# Machine-learning estimates for real and hypothetical materials (not simulated directly)

ML-r2SCAN gives Hf3Pd2AuAl3 in P-62m (remark: probably metallic, and in good metals electrons carry most of the heat) a minimum lattice thermal conductivity of 0.763 W/(m K).

ML-r2SCAN gives Ca<sub>2</sub>Ir<sub>3</sub>Sn in R-3m, #166 (remark: probably metallic, and in good metals electrons carry most of the heat) a minimum lattice thermal conductivity of 0.686 W/(m K).

ML-r2SCAN gives VTa<sub>2</sub>Mo in F-43m, #216 (remark: probably metallic, and in good metals electrons carry most of the heat) a minimum lattice thermal conductivity of 0.785 W/(m K).

ML-r2SCAN predicts that Zr<sub>4</sub>Mn<sub>2</sub>Fe<sub>2</sub>SnAu in Pmm2, #25 (remark: probably metallic, and in good metals electrons carry most of the heat) has a minimum lattice thermal conductivity of 0.793 W/(m K).

ML-r2SCAN predicts that La<sub>6</sub>Zn<sub>5</sub>Ga<sub>3</sub>SiPt<sub>5</sub> in Cmmm, #65 (remark: probably metallic, and in good metals electrons carry most of the heat) has a minimum lattice thermal conductivity of 0.551 W/(m K).

ML-r2SCAN+rVV10 predicts that In4GaBi3 in I4/mcm (remark: probably metallic, and in good metals electrons carry most of the heat) has a minimum lattice thermal conductivity of 0.281 W/(m K).

ML-r2SCAN gives Cs<sub>3</sub>Y(IO<sub>3</sub>)<sub>6</sub> in P-1, #2 a minimum lattice thermal conductivity of 0.530 W/(m K).

ML-r2SCAN+rVV10 gives Sr5Si3Sn2P10 in I-42m a minimum lattice thermal conductivity of 0.715 W/(m K).